| Compound | Space group | Functional | Formation energy from the elements [eV/atom] |
|---|---|---|---|
| cubic In4Mg9Si18Sn8 | Fm-3m | ML-DFT-r2SCAN | 0.02 |